a-Zr0.7Sn0.3O1.7/4H-SiC interface | ML-r2SCAN with hybrid band edges (remark: a learned potential made the glass; this method failed a lab check) | barrier height for electrons going from 4H-SiC to Zr0.7Sn0.3O1.7: -0.34 eV
a-P0.7Al0.3O2.2/4H-SiC interface | ML-r2SCAN with hybrid band edges (remark: a learned potential made the glass; this method failed a lab check) | barrier height for electrons going from 4H-SiC to P0.7Al0.3O2.2: 3.79 eV
a-Ge0.8Ga0.2O1.9/GaN interface | ML-r2SCAN with hybrid band edges (remark: a learned potential made the glass; this method failed a lab check) | barrier height for electrons going from GaN to Ge0.8Ga0.2O1.9: 0.88 eV
a-Lu0.8Hf0.2O1.6/Si interface | ML-r2SCAN with hybrid band edges (remark: a learned potential made the glass; this method failed a lab check) | barrier height for electrons going from Si to Lu0.8Hf0.2O1.6: 1.70 eV
a-Ga0.6Al0.4O1.5/Si interface | ML-r2SCAN with hybrid band edges (remark: a learned potential made the glass; this method failed a lab check) | barrier height for electrons going from Si to Ga0.6Al0.4O1.5: 0.01 eV
a-Y0.8Al0.2O1.5/Si interface | ML-r2SCAN with hybrid band edges (remark: a learned potential made the glass; this method failed a lab check) | barrier height for electrons going from Si to Y0.8Al0.2O1.5: 1.81 eV
a-Hf0.6Zr0.4O2/monolayer MoTe2 interface | ML-r2SCAN with hybrid band edges (remark: a learned potential made the glass; this method failed a lab check) | barrier height for electrons going from MoTe2 to Hf0.6Zr0.4O2: 1.55 eV
a-La2O3/AlGaAs2 interface | ML-r2SCAN with hybrid band edges (remark: a learned potential made the glass; this method failed a lab check) | barrier height for electrons going from AlGaAs2 to La2O3: 1.25 eV
amorphous GeO2 on Si3Ge | ML-r2SCAN with hybrid band edges (remark: a learned potential made the glass; this method failed a lab check) | barrier height for electrons going from Si3Ge to GeO2: 0.85 eV
amorphous Lu0.6La0.4O1.5 on monolayer MoS2 | ML-r2SCAN with hybrid band edges (remark: a learned potential made the glass; this method failed a lab check) | barrier height for electrons going from MoS2 to Lu0.6La0.4O1.5: 3.58 eV
a-Zr0.8Ta0.2O2.1/Si interface | ML-r2SCAN with hybrid band edges (remark: a learned potential made the glass; this method failed a lab check) | barrier height for electrons going from Si to Zr0.8Ta0.2O2.1: 0.97 eV
a-Mg0.8Hf0.2O0.87N0.22/SiGe3 interface | ML-r2SCAN with hybrid band edges (remark: a learned potential made the glass; this method failed a lab check) | barrier height for electrons going from SiGe3 to Mg0.8Hf0.2O0.87N0.22: 1.77 eV
a-Zr0.9Y0.1O1.95/Ge interface | ML-r2SCAN with hybrid band edges (remark: a learned potential made the glass; this method failed a lab check) | barrier height for electrons going from Ge to Zr0.9Y0.1O1.95: 2.17 eV
amorphous Al0.9Ga0.1O1.5 on monolayer MoS2 | ML-r2SCAN with hybrid band edges (remark: a learned potential made the glass; this method failed a lab check) | barrier height for electrons going from MoS2 to Al0.9Ga0.1O1.5: 1.91 eV
amorphous Al0.6Mg0.4O0.95N0.24 on GaN | ML-r2SCAN with hybrid band edges (remark: a learned potential made the glass; this method failed a lab check) | barrier height for electrons going from GaN to Al0.6Mg0.4O0.95N0.24: 1.54 eV
amorphous Si0.8Hf0.2O1.71N0.19 on GaN | ML-r2SCAN with hybrid band edges (remark: a learned potential made the glass; this method failed a lab check) | barrier height for electrons going from GaN to Si0.8Hf0.2O1.71N0.19: 3.43 eV